A fitted model's guesses:

[ML-r²SCAN+rVV10] orthorhombic lead tetrachloride [#29]: incompressibility = 11.3 GPa